crystal, symmetry, functional, predicted band-gap energy [eV]
FeThF6, "R-3, rhombohedral", ML-HSE06 hybrid DFT, 4.11
MgAu2S2, "I4_1/amd, tetragonal", ML-HSE06 hybrid DFT, 2.19